Surrogate-model predictions

fcc Cu(110)/tetragonal Ba3SiO5(001) was studied in ML-r2SCAN+rVV10 (remark: this method failed a lab check: work of separation), where its interfacial work of separation equals 1.14 J m⁻².
orthorhombic Pd3B(001)/cubic TiRu(110) was studied in ML-r2SCAN+rVV10, where its interfacial work of separation equals 4.18 J m⁻².
P4/mmm FePd(001) on Cmcm Pd3Te2(010) was studied in ML-r2SCAN+rVV10, where its interfacial work of separation equals 3.13 J m⁻².
cubic Si(110)/tetragonal AlGaAs2(100) [zincblende (110)] was studied in ML-r2SCAN+rVV10, where its interfacial work of separation equals 2.46 J m⁻².
Within ML-r2SCAN+rVV10, orthorhombic YF3(010)/chalcopyrite-type ZnSnSb2(110) is found to have an interfacial work of separation of 0.3 J m⁻².
cubic Ir3Ge7(110)/2H delafossite AgAlO2(10-10) was studied in ML-r2SCAN+rVV10 (remark: this method failed a lab check: work of separation), where its interfacial work of separation equals 1.17 J m⁻².
Within ML-r2SCAN+rVV10, orthorhombic PdGe(101)/monoclinic Ir4Si5(001) is found to have an interfacial work of separation of 2.59 J m⁻².
Within ML-r2SCAN+rVV10, pyrochlore Bi2Ir2O7(111)/Mn5Si3-type Ti5Si3(0001) is found to have an interfacial work of separation of 4.39 J m⁻².